orthorhombic LaRh (010) on tetragonal TeO₂ (101) by ML-r²SCAN+rVV10 with HSE06 band edges (remark: this method failed a lab check) -> electron injection barrier 1.21 eV
1L-MoSSe (S side down) in contact with Ta₂Se by ML-r²SCAN+rVV10 with HSE06 band edges (remark: this method failed a lab check) -> electron injection barrier 0.12 eV
W–Hf–Ga–O glass (12.7 at.% W, 10.3 at.% Hf, 7.3 at.% Ga and 69.7 at.% O) by ML-r²SCAN+rVV10 (remark: a learned potential made the glass) -> mass per unit volume 6.42 g cm⁻³
WN glass (atomic ratio W:N = 57:43) by ML-r2SCAN meta-GGA (remark: a learned potential made the glass; the modulus is about 15% above a fully relaxed glass's) -> tensile modulus 229 GPa
La9Y3In4C2 (R-3) by ML-GGA-PBEsol -> enthalpy of formation -0.38 eV atom⁻¹
MgCO₃ (R3̄c), F_{O} by ML-HSE06 hybrid DFT (remark: further charges may be stable) -> (0/-) acceptor level above the valence band 5.12 eV
Cs2Ag2ZrSe3S (C2221) by ML-r²SCAN+rVV10 -> CBM effective mass 0.53 m0
Ba₂CaZn₃F₁₂ (R3̄m) by ML-r²SCANh (remark: without LO-TO splitting) -> ω_max(Γ) 502 cm^-1
Ti host with S solute at T = 500 K by ML-r2SCAN meta-GGA -> ΔG_seg at grain boundaries -0.51 eV
BaPtGa3 (Cmcm) by ML-r2SCAN meta-GGA -> unscreened plasma frequency 3.78 eV
CsCu₂Hg₃PtBr₁₃ (P1̄) by ML-HSE06 hybrid DFT -> predicted electronic band gap 1.85 eV
GeSiTeSe glass (atomic ratio Ge:Si:Te:Se = 35:14:22:29) by ML-r²SCAN+D3 (remark: a learned potential made the glass) -> predicted band gap excluding tail states 1.32 eV
Ta–Sr–Si–O glass (22.4 at.% Ta, 5.7 at.% Sr, 3.5 at.% Si and 68.5 at.% O) by ML-r²SCAN+rVV10 (remark: a learned potential made the glass) -> mass per unit volume 6.66 g cm⁻³
Fm-3m Co2MnSi(110) on Fm-3m LaP(100) by ML-r²SCAN+rVV10 with HSE06 band edges (remark: this method failed a lab check) -> electron injection barrier -0.50 eV
β-AlInₓGa₁₋ₓO₃ (x = 0.5)/β-Al₁.₂₅In₀.₂₅Ga₀.₅O₃ heterojunction (substrate: β-Al₀.₂₅Ga₁.₇₅O₃(001)) by an ML model of a dielectric-dependent hybrid + spin-orbit coupling (remark: this method failed a lab check) -> VBO (β-AlIn₀.₅Ga₀.₅O₃ relative to β-Al₁.₂₅In₀.₂₅Ga₀.₅O₃) 0.29 eV
ZnCu₄Ag₂SbPd₆ (P4/mmm) by ML-r2SCAN meta-GGA -> predicted electronic band gap 0.00 eV
BaCa23Zr4O32 (Cmmm) by ML-r2SCAN meta-GGA -> effective mass of a hole (m*h) 3.3 m0
amorphous Sn45S35Hf10Zn10 oxide by ML-r²SCAN+rVV10 (remark: a learned potential made the glass) -> tensile modulus 76 GPa
tetragonal BaCu₂O₂ (001)/cubic TiN (100) stack by ML-r²SCAN+rVV10 (remark: this method failed a lab check) -> work of separation 1.61 J m-2
monoclinic Y₂SiO₅ (101̄) on a monoclinic Ga₂Se₃ (010) substrate by ML-r²SCAN+rVV10 with HSE06 band edges -> VBO (Y₂SiO₅ relative to Ga₂Se₃) -2.87 eV
Hf2Cu14As2O23 (P-1) by ML-r²SCAN+U+rVV10 -> predicted electronic band gap 1.20 eV
GdHg₈P₁₅ (P3m1), (101̄0)-oriented surface by ML-r²SCAN+rVV10 -> γ_surf 0.54 J m-2
crystalline V₃MoN₄/a-ZrO₂ stack, with 2 O/nm² at the interface by ML-r2SCAN meta-GGA (remark: a learned potential made the glass) -> work of adhesion Wad for rigid separation 3.17 J m-2
BaPtZnGa₂ (P4/mmm) by ML-r2SCAN meta-GGA -> bulk elastic modulus 73 GPa
Co₅Ni₄Ir₂Pd₄ (Pmma) by ML-r2SCAN meta-GGA -> predicted electronic band gap 0.00 eV
R-3m KHoS2(10-11) on F-43m GaAs(110) by ML-r²SCAN+rVV10 (remark: this method failed a lab check) -> work of separation 0.41 J m-2
Mn₃Sb₄ (P3̄1m) by ML-r2SCAN meta-GGA -> unscreened plasma frequency 3.99 eV
ZrFe2 (P63/mmc), (10-10) surface by ML-RPBE -> RPBE-calculated hydrogen adsorption energy ΔE_H* -0.83 eV
Ba₂Se₂ (Pbam) by ML-r2SCAN meta-GGA -> bulk elastic modulus 37.5 GPa
Sc5LiS4 (I4/m) by ML-r2SCAN meta-GGA -> electron-phonon resistivity at 300 K 51 μΩ·cm
Au host with K solute at T = 500 K by ML-r2SCAN meta-GGA -> ΔG_seg at grain boundaries -1.00 eV
La₃Cu₅Pd₆Pt₁₅ (P4), (100)-oriented surface by ML-RPBE -> RPBE adsorption energy of CO -1.69 eV